Neural-network predictions for known or invented materials.

Crystal & Space group & System & Theory & Remark & Result \\
\hline
K2Ag2PbS4 & Fddd & - & ML-r2SCAN meta-GGA & - & electronic permittivity by r2SCAN 5.62 \\
amorphous Sb51S26Te23 & - & - & ML-r²SCAN with HSE06's shift & a learned potential made the glass; this method failed a lab check & estimated Tauc gap 0.67 eV \\
Au (111)/Ta3AlC2 (0001) interface & - & - & ML-r²SCAN+rVV10 & this method failed a lab check & work of separation 4.20 J/m² \\
Zr2Mn & I4/mmm & (110) surface & an ML model of the study of adsorption in HSE06+D4 (starting from r²SCAN's structures) & - & adsorption energy of Cl by HSE06+D4 -2.91 eV \\